Task: estimate the ML-r2SCAN+U result for Mn5Ni4O18Te3 (space group C2/c, no. 15).
Answer: distance to the next valence band of its spin 0.01 eV

Q: What does ML-r2SCAN meta-GGA give for Ag3Cr2GeLaS8 (space group R-3, no. 148)?
A: The distance to the next valence band of its spin is 0.03 eV.